Estimated by a model fitted to DFT

crystal, method, remark, work of separation [J/m²]
CaCu5-type ThIr5 (0001) on a trigonal SrGeTeO6 (11-20) substrate, surrogate r²SCAN+rVV10, this method failed a lab check: work of separation, 2.88
rutile IrO2 (110) on a CaFe2O4-type SrIn2O4 (001) substrate, surrogate r²SCAN+rVV10, this method failed a lab check: work of separation, 1.34
orthorhombic RuAs2 (010) on a PbFCl-type LaSF (101) substrate, surrogate r²SCAN+rVV10, -, 0.91
fcc Ac (100) on a tetragonal Sr3Ti2O7 (001) substrate, surrogate r²SCAN+rVV10, this method failed a lab check: work of separation, 1.47
Pm-3m TiTc(100) on Fm-3m ThN(111), surrogate r²SCAN+rVV10, -, 4.49
Pm-3m HoTl(111) on Fm-3m Al(100), surrogate r²SCAN+rVV10, -, 1.9
Fd-3m LaRh2(111) on Pm-3m TmIn3(111), surrogate r²SCAN+rVV10, -, 2.48
C15 HfMo2 (100) on an antifluorite Ir2P (110) substrate, surrogate r²SCAN+rVV10, -, 5.13